Machine-learning estimates, not calculations

| compound | space group | case | functional | pairing energy (positive if bound) for Fermi level at the host's own trapped hole's level [eV] |
|---|---|---|---|---|
| monoclinic HfO2 | P21/c | Fe on Hf's site next to Y on Hf's site | surrogate HSE06 hybrid DFT | 0.34 |